# Learned estimates of DFT results for materials that may not exist

Compound & Symmetry & Method & Static dielectric constant κ \\
\hline
Sr2V2O7 & P-1 & ML-HSE06 hybrid DFT & 11 \\
TeS2 & No. 166 & ML-r²SCAN and r²SCAN+rVV10 & 126 \\